Estimates for ideal, clean interfaces

{"compound": "Hf2S(0001) on W2C(010)", "method": "ML-r2SCAN+rVV10", "work of separation [J/m²]": 5.21}
{"compound": "Ho(0001) on WS2(0001)", "method": "ML-r2SCAN+rVV10", "remark": "this method failed a lab check: work of separation", "work of separation [J/m²]": 1.51}
{"compound": "YScO3(001) on HfSiO4(101)", "method": "ML-r2SCAN+rVV10", "work of separation [J/m²]": 1.87}
{"compound": "Ag(001)/rutile-structured IrO2(110)", "method": "ML-r2SCAN+rVV10", "remark": "this method has passed no lab check, and failed one on pairs that react", "work of separation [J/m²]": 1.82}
{"compound": "PtSi(101) on fcc Co(110)", "method": "ML-r2SCAN+rVV10", "work of separation [J/m²]": 3.56}
{"compound": "Im-3m W(111) on Cmmm BiTi8O7(010)", "method": "ML-r2SCAN+rVV10", "work of separation [J/m²]": 3.29}
{"compound": "B13C2(0001) on NdB6(111)", "method": "ML-r2SCAN+rVV10", "work of separation [J/m²]": 3.24}
{"compound": "SrGa4O7(100) on cubic CsPbBr3(100)", "method": "ML-r2SCAN+rVV10", "work of separation [J/m²]": 0.97}
{"compound": "P63/mcm Hf5Al3N(10-10) on P63mc GaN(11-20)", "method": "ML-r2SCAN+rVV10", "remark": "this method failed a lab check: work of separation", "work of separation [J/m²]": 2.56}
{"compound": "Bi2Se3(0001) on Ba2OTe(001)", "method": "ML-r2SCAN+rVV10", "work of separation [J/m²]": 0.36}
{"compound": "ThN(110) on Zr(10-11)", "method": "ML-r2SCAN+rVV10", "work of separation [J/m²]": 2.86}
{"compound": "CuPd(110) on CeO2(111) (fluorite structure)", "method": "ML-r2SCAN+rVV10", "remark": "this method failed a lab check: a work of adhesion's change between two substrates", "work of separation [J/m²]": 1.41}
{"compound": "Sc3InN(110) on Ta6S(001)", "method": "ML-r2SCAN+rVV10", "work of separation [J/m²]": 3.37}
{"compound": "ErMg(111) on WN(10-10)", "method": "ML-r2SCAN+rVV10", "work of separation [J/m²]": 3.1}
{"compound": "Cr(110) on B-ended W2B(001) (CuAl2 structure)", "method": "ML-r2SCAN+rVV10", "remark": "this method has passed no lab check, and failed one on pairs that react", "work of separation [J/m²]": 4.96}
{"compound": "YSi(111) on Hf3Si2(100)", "method": "ML-r2SCAN+rVV10", "work of separation [J/m²]": 2.45}